## SrSc17B36 (R-3m), (10-11) face
ML-r²SCAN results
surface energy γ: 2.57 J/m2

## Pd3Ba (Imm2)
ML-r²SCAN results
estimated electronic band gap: 0.00 eV

## LiTcO2F4 (P-42_1m)
ML-r²SCAN+rVV10 results
estimated electronic band gap: 2.99 eV

## NaYS2(0001) grown on Sc2S3(001)
ML-r²SCAN+rVV10 results
remark: this method failed a lab check
ideal work of separation (W_sep): 0.70 J/m2

## NaLiScAl3O4F6 (C2/c)
ML-r²SCAN results
bulk elastic modulus: 101 GPa

## amorphous SiO2/HfO2 with an oxide layer of 75% Ba and 25% In
ML-r²SCAN results
remark: a learned potential made the glass; this method failed a lab check; the HfO2 is largely crystalline
ΔV_th: -1.149 V

## junction between SrZr0.75Ge0.25O3 and LaScO3 (substrate: LaScO3(001))
an ML model of a dielectric-dependent hybrid+SOC results
remark: this method failed a lab check
valence band offset ΔE_v (positive if lower in LaScO3): -0.44 eV

## Na3TiP3O9N (P1), absolute temperature 300 K
ML-r²SCAN+U results
isotopically pure κ_ph: 1.63 W m-1 K-1

## BaMg2P2 (P-3m1), Cr incorporated on the Mg sublattice
ML-DD-RSH-CAM results
remark: further charges may be stable
donor level (+1/0) above E_v: 0.63 eV

## calcium-ferrite-type CaCo2O4, H in an interstitial position
ML-r²SCAN with HSE06 band edges results
remark: further charges may be stable
donor level (+1/0) above E_v: 2.08 eV

## Zr5Mg4 (P6_3/mcm), (30-34) face
ML-r²SCAN results
DFT-r2SCAN adsorption energy of atomic hydrogen: -1.18 eV

## largely disordered Pb3Ir gate on a-HfO2, with 2 O/nm² at the interface
ML-r²SCAN results
remark: a learned potential made the glass
ideal work of separation with unrelaxed surfaces: 1.22 J/m2

## AlGaN2(000-1)–CaSi interface
ML-r²SCAN results
interfacial energy γ: 0.94 J/m2

## NbRh3 on Ga2AsSb(001)
ML-r²SCAN with HSE06 band edges results
remark: this method failed a lab check
barrier height Φ_Bn: 0.20 eV

## Ba2SrMoO6 (C2/m)
ML-r²SCAN results
ε_s: 29.9

## Sc5Pd4Ag (P4/mmm)
ML-r²SCAN results
plasma frequency: 5.76 eV